Estimates for ideal, clean interfaces

We ran ML-estimated r2SCAN+rVV10 on Y<sub>2</sub>BiO<sub>2</sub> (001) (I4/mmm) on LaAlO<sub>3</sub> (100) (Pm-3m) (remark: this method failed a lab check: work of separation) and found that its ideal work of separation is 2.7 J m⁻².